4H-SiC (0001)/VSi2 interface
functional: ML-r²SCAN
specific interface energy γ_i: 2.53 J/m2

ZnS (110)/ZrB12 interface
functional: ML-r²SCAN
specific interface energy γ_i: 1.57 J/m2

Ni2Si on AlGaN2(000-1)
functional: ML-r²SCAN
specific interface energy γ_i: 2.22 J/m2

V3Pt on Si(110)
functional: ML-r²SCAN
specific interface energy γ_i: 0.44 J/m2